Q: What does ML-r²SCAN give for La2Pd6Au in C2/m?
A: The cohesive energy is 4.74 eV/atom.